As2Au6Se3S3 in R3c
functional: ML-r²SCAN
mean longitudinal polar phonon: 18 meV